# Learned estimates of DFT results (not calculations)

formula & symmetry & theory & hole mass [m0] \\
\hline
WRu$_{2}$SnPa$_{2}$O$_{12}$ & #2 & ML-r²SCAN & 3.9 \\